Machine-learning estimates, not calculations

[ML-estimated HSE06] rhombohedral LaAlO3, single Ga atom replacing La immediately neighbouring one Ca atom in place of a host Al atom: charge-conserving binding energy for Ca_Al(0) + Ga_La(0) → Ca_Al–Ga_La(0) = 0.95 eV
[estimated HSE06] β-Si3N4, Na-on-Si substitution directly beside the Y_Si substitutional defect: binding energy (attraction positive) for Na_Si(-1) + Y_Si(-1) → Na_Si–Y_Si(-2) = 0.44 eV
[surrogate HSE06] SiGe, ordered as zinc blende (the real alloy is random), Ga substituting for Ge next to Sc in place of one Si atom (remark: shallow levels aren't counted): thermodynamic 0/-1 level above the valence band = 0.17 eV
[ML-HSE06] zircon-type ZrSiO4, substitutional Ba on the Si site adjacent to a vacant Si site: energy lowering upon pairing, Ba_Si(0) + v_Si(0) → Ba_Si–v_Si(0) = 3.07 eV
[ML-predicted r2SCAN] SiO2, 0 state of Ga interstitial, α-quartz: long-range migration barrier = 0.61 eV
[ML-predicted HSE06] Y3Al5O12, Sn interstitial carrying total charge +4, garnet: migration energy = 1.67 eV
[surrogate HSE06] 4H-SiC, Cl on C's site next to interstitial N: binding energy in the neutral charge state = 2.24 eV
[surrogate r2SCAN] LiTaO3 (space group R3c), Co migration by the interstitial mechanism, rhombohedral, charge +1: rate-limiting migration barrier = 1.42 eV
[estimated HSE06] bixbyite In2O3, Be at an In site next to a Ca_In substitution (remark: shallow levels aren't counted): transition level above valence band (-1/-2) = 1.78 eV
[ML-HSE06] HfZrO4 (space group Pc), copper at a zirconium site next to magnesium substituting for hafnium, an ordered alloy (remark: shallow levels aren't counted): energy of the -1/-2 transition below the conduction band bottom = 4.05 eV
[ML-HSE06] β-Ga2O3 (space group C2/m), Zr_Ga-Cu_i complex: neutral complex dissociation energy = 0.92 eV
[ML-predicted HSE06] monoclinic HfO2, Al on Hf's site next to B on Hf's site (remark: shallow levels aren't counted): transition level above valence band (0/-2) = 1.51 eV
[estimated HSE06] wurtzite GaN, Li_Ga substitution paired with niobium in place of one gallium atom (remark: shallow levels aren't counted): transition level above valence band (0/-1) = 3.04 eV
[surrogate HSE06] α-Al2O3, substitutional Li on the Al site adjacent to C on the O sublattice (remark: shallow levels aren't counted): position of the +6/+5 level above the VBM = 0.05 eV
[estimated HSE06] hexagonal BN, Sn_B substitutional defect and the Li interstitial on neighbouring sites: neutral-state association energy = 4 eV
[surrogate HSE06] germanium, Li_i interstitial next to interstitial N: pair binding energy for a Fermi level at mid-gap = 0.88 eV
[surrogate HSE06] cubic BAs (space group F-43m), complex of one Mn atom in an interstitial position and a single As vacancy at nearest-neighbour separation: complex binding energy, v_As(0) + Mn_i(+1) → v_As–Mn_i(+1) = 2.05 eV
[ML-HSE06] quartz-type GeO2, Mg_Ge substitutional defect and the As_O substitutional defect side by side: binding energy in the neutral charge state = 3.66 eV
[ML-estimated HSE06] diamond cubic Si (space group Fd-3m), nearest-neighbour pair of an interstitial Co atom and interstitial Fe (remark: shallow levels aren't counted): transition level above valence band (+1/0) = 1.02 eV
[ML-HSE06 hybrid DFT] B4 zinc oxide, interstitial vanadium neighboring an I dopant on an O site: binding energy Eb for I_O[+1] + vanadium_i[+2] ⇌ (I_O-vanadium_i)[+3] (isolated defects minus complex) = -0.94 eV
[surrogate HSE06] hexagonal La2O3, Be atom at an interstitial site next to a Fe interstitial: complex binding energy for total charge +2 = 0.37 eV
[surrogate HSE06] diamond, Te substituting for C beside a P atom occupying a C site (remark: shallow levels aren't counted): +3/+2 thermodynamic level (from VBM) = 1.53 eV
[ML-estimated HSE06] zinc-blende GaAs, complex of S substituting for As and an extra, interstitial Co atom: energy released by the reaction S_As(+1) + Co_i(+1) + 2 e⁻ → S_As–Co_i(0) = 0.02 eV
[ML-predicted HSE06] baddeleyite (ZrO2), single Na interstitial immediately neighbouring the P-on-O substitution: binding energy of the 0 complex = 0.46 eV
[estimated r2SCAN] CdTe (space group F-43m), Sn on the Cd site paired with a Cd vacancy with charge 0, zinc-blende: energy barrier for diffusion (excluding formation) = 1.47 eV
[surrogate HSE06] antiferrodistortive SrTiO3, Hf_Ti-V_Sr complex: defect-pair binding energy for Hf_Ti(0) + v_Sr(0) + h⁺ → Hf_Ti–v_Sr(+1) = 0.21 eV
[ML-r2SCAN] Co, Sr_Co with a neighbouring V_Co, hcp: energy barrier for diffusion (excluding formation) = 1.47 eV
[ML-predicted HSE06] 2H-WS2, Ti_W-Fe_i complex: binding energy (attraction positive) for Ti_W(-2) + Fe_i(+1) → Ti_W–Fe_i(-1) = 1.26 eV
[ML-estimated HSE06] bixbyite Sc2O3, titanium in place of one scandium atom beside fluorine at an oxygen site (remark: shallow levels aren't counted): energy of the -1/-2 transition below the conduction band bottom = 0.09 eV
[ML-predicted HSE06] wurtzite AlN (space group P63mc), Be atom at an interstitial site beside a Sn_Al substitution: energy gain upon Sn_Al(-1) + Be_i(0) → Sn_Al–Be_i(-1) = 0.98 eV
[ML-r2SCAN] MoS2 (space group P63/mmc), 0 state of the interstitial O atom, bulk 2H: migration barrier = 1.42 eV
[surrogate HSE06] B1 MgO, Fe on Mg's site next to a vacancy of O (remark: shallow levels aren't counted): thermodynamic charge transition level (0/-1) from the valence band = 5.84 eV